Properties predicted by machine learning for real and hypothetical materials (not first-principles results).

Within ML-r2SCAN+rVV10, Ca₃Mg₃Bi₂I₆ (P1̄, #2) is found to have a Young modulus of 23.7 GPa.

Within ML-r2SCAN+rVV10, Sc₂MoN₄ (Pmma, #51) is found to have a Young modulus of 211 GPa.